| Formula | Space group | Theory | Static dielectric constant κ |
|---|---|---|---|
| MgAl$_{2}$TeP$_{4}$ | Cm, No. 8 | ML-r2SCAN | 11.0 |